Estimates for ideal, clean interfaces

Pm-3m YPt3(110) on I4/mmm Rb2CaH4(001) by ML-predicted r²SCAN+rVV10 (remark: this method failed a lab check: work of separation) → work of separation 1.4 J/m²